Estimates from a network trained on simulations:

compound	space group	functional	estimated bandgap energy [eV]
Ta14WMo	P4/mmm	ML-r²SCAN	0.00
Ti3CAu	R3m	ML-GGA-PBEsol	0.00
Li2BaGeSeS3	Cm	ML-r²SCAN	2.41
Ni2MgO3	Imm2	ML-TASK	2.31
YZr2Ti2	P4/mbm	ML-r²SCAN	0.00
U3Ru4Al12	C2/m	ML-r²SCAN	0.00
Nb2O5	P41212	ML-r²SCAN	2.87
TlAlO2	R-3m	ML-r²SCAN	0.40
Sn8S9	R-3m	ML-r2SCAN+rVV10	0.00
AgMn3O9	C2221	ML-r2SCAN+U	0.18
VHf14Pd	P4/mmm	ML-r²SCAN	0.00
Zn2Ti4O9	P-1	ML-r2SCAN+U	0.66
Co2Ge (dicobalt germanide)	P-62m	ML-r²SCAN	0.00
Mg5Cu3Zn3	P1	ML-r²SCAN	0.00
YFeTiO5	P4/nmm	ML-r²SCAN	1.59
AsOCl3	P4_2/mnm	ML-r2SCAN+rVV10	2.30